Q: What does ML-r2SCAN+U shifted to the HSE06 gap give for YMnSe2O8 (P-1)?
A: The energy at which direct absorption first reaches 10 per micrometre is 5.09 eV.